Machine-learning estimates, not calculations

estimated r2SCAN+rVV10 run on Be(0001)/ZnF₂(100) (remark: this method has passed no lab check, and failed one on pairs that react) finished: interfacial work of separation = 1.34 J m-2
estimated r2SCAN+rVV10 run on Pm3̄m MgPd(100)/Pca2₁ PtGeSe(100) stack (remark: this method failed a lab check: work of separation) finished: interfacial work of separation = 2.17 J m-2
estimated r2SCAN+rVV10 run on P2₁3 CoSi(100)/Pm3̄m ThRh₃(100) stack finished: interfacial work of separation = 4.57 J m-2
estimated r2SCAN+rVV10 run on Cmc2₁ Sr₂Nb₂O₇(010)/Pnna BiTaO₄(010) stack finished: interfacial work of separation = 0.71 J m-2
estimated r2SCAN+rVV10 run on P63/mmc Co(10-11) on R-3m Sb(0001) finished: interfacial work of separation = 1.54 J m-2
estimated r2SCAN+rVV10 run on Pnma TiSi(001)/Ibam Ti₆Ge₅(011) stack finished: interfacial work of separation = 2.91 J m-2
estimated r2SCAN+rVV10 run on P6/mmm HfB₂(101̄1)/Pm3̄m SmRh(110) stack finished: interfacial work of separation = 3.14 J m-2
estimated r2SCAN+rVV10 run on Pm-3m RuAl(111) on Pm-3m Ni3Ge(111) finished: interfacial work of separation = 3.89 J m-2
estimated r2SCAN+rVV10 run on Fd-3m HfMo2(110) on C2/c Ta6S(10-1) finished: interfacial work of separation = 5.2 J m-2
estimated r2SCAN+rVV10 run on I4/mmm MoSi2(001) on Fm-3m SrTe(100) (remark: this method failed a lab check: work of separation) finished: interfacial work of separation = 0.72 J m-2
estimated r2SCAN+rVV10 run on Fm3̄m Rh(111)/R3̄m RbHoSe₂(112̄0) stack (remark: this method failed a lab check: work of separation) finished: interfacial work of separation = 1.75 J m-2
estimated r2SCAN+rVV10 run on I4₁md NbAs(001)/P3̄m1 MgBr₂(0001) stack (remark: this method failed a lab check: work of separation) finished: interfacial work of separation = 0.69 J m-2
estimated r2SCAN+rVV10 run on P4/mmm TaRu(111) on P-6m2 NbN(10-10) finished: interfacial work of separation = 3.85 J m-2
estimated r2SCAN+rVV10 run on Ru(0001) on TiO2(001) (brookite structure) (remark: this method failed a lab check: a work of adhesion's change between two substrates) finished: interfacial work of separation = 1.53 J m-2
estimated r2SCAN+rVV10 run on P6₃/mmc Zr₃Al₃C₅(0001)/P6̄m2 WC(101̄1) stack finished: interfacial work of separation = 2.88 J m-2
estimated r2SCAN+rVV10 run on P6₃/mcm Hf₅Ge₃(101̄0)/P4/mmm FePt(001) stack finished: interfacial work of separation = 4.8 J m-2
estimated r2SCAN+rVV10 run on P-6m2 WC(10-11) on Pnma CaZrO3(100) (remark: this method failed a lab check: work of separation) finished: interfacial work of separation = 2.1 J m-2
estimated r2SCAN+rVV10 run on I4₁/amd YSi₂(001)/I4̄3d Y₂C₃(110) stack finished: interfacial work of separation = 2.05 J m-2
estimated r2SCAN+rVV10 run on Pnma NiGe(001)/Pmmn Cu₃Al(100) stack finished: interfacial work of separation = 2.55 J m-2
estimated r2SCAN+rVV10 run on P3̄m1 HfTe₂(0001)/Pm3̄m ScAl₃(111) stack finished: interfacial work of separation = 0.68 J m-2
estimated r2SCAN+rVV10 run on P4₁2₁2 Ti₅Si₄(001)/P6̄m2 WN(0001) stack finished: interfacial work of separation = 4.87 J m-2
estimated r2SCAN+rVV10 run on I4/mmm Pr₂O₂Te(101)/F4̄3m GaAs(111)B stack finished: interfacial work of separation = 1.02 J m-2
estimated r2SCAN+rVV10 run on Pm3̄n V₃Si(110)/P4/mmm NbIr(110) stack finished: interfacial work of separation = 5.11 J m-2
estimated r2SCAN+rVV10 run on P3̄m1 Sb₂Te(0001)/I4/mmm MoSi₂(001) stack finished: interfacial work of separation = 0.99 J m-2
estimated r2SCAN+rVV10 run on C2/m NbAs2(20-1) on Aem2 Bi2TeO5(100) (remark: this method failed a lab check: work of separation) finished: interfacial work of separation = 0.53 J m-2
estimated r2SCAN+rVV10 run on I41/amd Sn(100) on C2/m CoGe(001) finished: interfacial work of separation = 2.61 J m-2
estimated r2SCAN+rVV10 run on P4̄m2 AlGaAs₂(100) [zincblende (110)]/Pnma CaH₂(011) stack finished: interfacial work of separation = 1.45 J m-2
estimated r2SCAN+rVV10 run on Fm3̄m CsF(100)/Im3̄ IrP₃(100) stack finished: interfacial work of separation = 0.33 J m-2
estimated r2SCAN+rVV10 run on Na(110)/CoO-terminated PtCoO₂(011̄1) (remark: this method has passed no lab check, and failed one on pairs that react) finished: interfacial work of separation = 1.51 J m-2
estimated r2SCAN+rVV10 run on Pnma CaZrO₃(001)/Fm3̄m HgF₂(110) stack finished: interfacial work of separation = 2.12 J m-2
estimated r2SCAN+rVV10 run on P4₂/mnm NiF₂(100)/C2/c Ta₂O₅(110) stack finished: interfacial work of separation = 0.96 J m-2
estimated r2SCAN+rVV10 run on P6₃/mmc PtSn(101̄0)/Pm3̄m TiIr₃(100) stack finished: interfacial work of separation = 3.09 J m-2